Predictions of a model fitted to DFT (not calculations).

amorphous Ag7Se93
functional: ML-r²SCAN+rVV10
remark: a learned potential made the glass
Young's modulus E: 15.5 GPa

Fe-Si-B-Cu metallic glass (30 at.% Si, 9 at.% B and 9 at.% Cu, balance Fe)
functional: ML-DFT-r2SCAN
remark: a learned potential made the glass; the modulus is about 15% above a fully relaxed glass's
Young's modulus E: 163 GPa

amorphous In52Sn23Ga17Al8 oxide
functional: ML-r²SCAN+rVV10
remark: a learned potential made the glass
Young's modulus E: 116 GPa

amorphous phosphorus zinc tantalum oxide (P<sub>0.58</sub>Zn<sub>0.36</sub>Ta<sub>0.06</sub>O<sub>1.96</sub>)
functional: ML-r²SCAN+rVV10
remark: a learned potential made the glass
Young's modulus E: 57 GPa

amorphous magnesium aluminum boron oxide (Mg<sub>0.41</sub>Al<sub>0.38</sub>B<sub>0.21</sub>O<sub>1.295</sub>)
functional: ML-r²SCAN+rVV10
remark: a learned potential made the glass
Young's modulus E: 114 GPa

amorphous indium tin germanium oxide (In<sub>0.46</sub>Sn<sub>0.34</sub>Ge<sub>0.2</sub>O<sub>1.77</sub>)
functional: ML-r²SCAN+rVV10
remark: a learned potential made the glass
Young's modulus E: 107 GPa

amorphous aluminum hafnium tantalum oxide (Al<sub>0.41</sub>Hf<sub>0.34</sub>Ta<sub>0.25</sub>O<sub>1.92</sub>)
functional: ML-r²SCAN+rVV10
remark: a learned potential made the glass
Young's modulus E: 134 GPa

a-Al-Ba-O (cation ratio Al:Ba = 90:10)
functional: ML-r²SCAN+rVV10
remark: a learned potential made the glass
Young's modulus E: 126 GPa

a-Se-Ga-Ge (18 at.% Ga and 6 at.% Ge, balance Se)
functional: ML-r²SCAN+rVV10
remark: a learned potential made the glass
Young's modulus E: 19.0 GPa

amorphous Fe64P22Ni14
functional: ML-DFT-r2SCAN
remark: a learned potential made the glass; the modulus is about 15% above a fully relaxed glass's
Young's modulus E: 143 GPa

amorphous Al42Hf32In26 oxide
functional: ML-r²SCAN+rVV10
remark: a learned potential made the glass
Young's modulus E: 136 GPa

amorphous zinc magnesium germanium oxide (Zn<sub>0.75</sub>Mg<sub>0.14</sub>Ge<sub>0.11</sub>O<sub>1.11</sub>)
functional: ML-r²SCAN+rVV10
remark: a learned potential made the glass
Young's modulus E: 91 GPa

amorphous hafnium silicon aluminum oxide (Hf<sub>0.6</sub>Si<sub>0.31</sub>Al<sub>0.09</sub>O<sub>1.955</sub>)
functional: ML-r²SCAN+rVV10
remark: a learned potential made the glass
Young's modulus E: 115 GPa

amorphous Nb59Hf41 oxide
functional: ML-r²SCAN+rVV10
remark: a learned potential made the glass
Young's modulus E: 93 GPa

a-Te-Se-W (27 at.% Se and 13 at.% W, balance Te)
functional: ML-r²SCAN+rVV10
remark: a learned potential made the glass
Young's modulus E: 20.4 GPa

amorphous Si$_{14.5}$In$_{13.1}$W$_{4.5}$Ga$_{2.4}$O$_{65.6}$
functional: ML-r²SCAN+rVV10
remark: a learned potential made the glass
Young's modulus E: 73 GPa